Machine-learning estimates, not calculations

With surrogate HSE, we obtain for Wᵢ diffusion in bixbyite scandium(III) oxide (q = +2) a migration barrier of 2.4 eV.